# Neural-network predictions for real and hypothetical materials (not first-principles results)

glassy 34.7Al₂O₃·30.6Ta₂O₅·34.7HfO₂; ML-r²SCAN+rVV10 (remark: a learned potential made the glass); elastic modulus: 124 GPa
Mg₂Si₅N₈ (space group No. 31), Al substitutional on N (AlN); ML-HSE06 (remark: further charges may be stable); trap level Et − Ev (0/+1): 2.92 eV
sodium tetrathiostannate (space group No. 114), Na vacancy (V_Na) diffusion, ion charge: 2, path: the easiest; ML-r²SCAN on a learned potential's paths; migration barrier: 0.38 eV
hafnium titanate (space group No. 2), Sc substitutional on Ti (ScTi), in the growth that favours it most; ML-r²SCAN with HSE06 band edges (remark: further charges may be stable); defect formation energy E^f for a mid-gap Fermi level: 0.32 eV
Cmc21 Zn2PN3(100) on P4/nmm BaHI(001); ML-r²SCAN+rVV10 (remark: this method failed a lab check); work of interfacial separation: 0.33 J m⁻²
interface between Hf(0001) and AlN(10−10); ML-r²SCAN+rVV10 (remark: this method failed a lab check); work of separation (WoS): 3.08 J m⁻²
Rh (space group Fm-3m), dilute Mo solute; ML-r2SCAN; enthalpy of solution from the pure element: -1.04 eV
W₃TaLiO₁₂ (101) (space group No. 15); ML-r2SCAN; F adsorption energy (r2SCAN): 1.00 eV
ScInF₆ (space group No. 12); ML-r²SCAN+rVV10; predicted VBM–CBM gap: 6.55 eV
Ac2MnN4 (space group P21/m), (10-1) surface; an ML model of the study of adsorption in HSE06+D4 (starting from r²SCAN's structures); ΔE_ads(OH) at the HSE06-D4 level: -1.19 eV
Ga₂MgTe₄ (space group No. 82); ML-r²SCAN+rVV10; effective mass of a hole (m*h): 0.68 m_e
VBi₃O₇ (space group No. 2); ML-HSE06; electronic dielectric constant: 4.87
CuIn₂Ti₇Ta₁₄ (space group No. 174); ML-r2SCAN; incompressibility: 160 GPa
WPtMn₂Se₄O₁₄ (space group No. 2); ML-r2SCAN; high-frequency dielectric constant ε∞ (r2SCAN): 4.18
AuGa₆Nb₅Sm₂Sr (space group No. 35); ML-r2SCAN; incompressibility: 102 GPa
Pt₂Ga₂NbHfO₂ (space group No. 14); ML-r2SCAN; incompressibility: 169 GPa